Estimates for ideal, clean interfaces

When P63/mcm Ti5Si3(10-10) on Pnma TiB(101) is calculated with estimated r2SCAN+rVV10, the work of separation is 4.38 J/m².
When a ZrRu (110) [Pm-3m]/NbIr (100) [P4/mmm] junction is calculated with estimated r2SCAN+rVV10, the work of separation is 4.78 J/m².
We ran estimated r2SCAN+rVV10 on a HoHg (100) [Pm-3m]/MnIr (110) [P4/mmm] junction and found that its work of separation is 3.53 J/m².
When I4/mmm TiAl3(101) on P6/mmm TaB2(0001) is calculated with estimated r2SCAN+rVV10, the work of separation is 4.11 J/m².
We ran estimated r2SCAN+rVV10 on a Ni (111) coating on B2O3 (01−11) (trigonal boria type) (remark: this method failed a lab check: a work of adhesion's change between two substrates) and found that its work of separation is 0.64 J/m².
We ran estimated r2SCAN+rVV10 on C2/c BiVO4(010) on Pm-3m Ca3BiN(100) and found that its work of separation is 1.76 J/m².
We ran estimated r2SCAN+rVV10 on a Ni3Se2 (01-12) [R32]/NbN (10-10) [P-6m2] junction and found that its work of separation is 0.54 J/m².
We ran estimated r2SCAN+rVV10 on a RbBr (100) [Fm-3m]/BaS (100) [Fm-3m] junction and found that its work of separation is 0.26 J/m².